According to ML-vdW-DF3-opt2, AlMo18S35 in P3m1 has a maximum local magnetic moment of 0.232 μB.
At the ML-r2SCAN+U level, Sc11RuTe12O48 in P1 shows a maximum local magnetic moment of 1.31 μB.
According to ML-r2SCANh, NiTi3O7 in Pnma has a maximum local magnetic moment of 1.66 μB.
At the ML-r2SCAN+U level, At2CoTcO6 in C2/c shows a maximum local magnetic moment of 2.58 μB.
According to ML-r2SCAN+U, Np5Co10Mo3W2O30 in P-1 has a maximum local magnetic moment of 2.93 μB.
At the ML-r2SCAN level, SnFe11Ge in P4/nmm shows a maximum local magnetic moment of 2.95 μB.
According to ML-revTPSS, MgMn3Ga3Sn2 in I4mm has a maximum local magnetic moment of 2.48 μB.
According to ML-r2SCAN, La2Cd2ReWN6 in I-4m2 has a maximum local magnetic moment of 0.286 μB.
At the ML-r2SCAN level, NiHgBi4O8 in R-3 shows a maximum local magnetic moment of 1.62 μB.
At the ML-r2SCAN level, ScZrMnAl3 in P-3m1 shows a maximum local magnetic moment of 3.52 μB.
According to ML-r2SCAN+rVV10, SrRuGe in P4/nmm has a maximum local magnetic moment of 0.150 μB.
According to ML-r2SCAN, Ga2GdRuO6 in P-1 has a maximum local magnetic moment of 7.0 μB.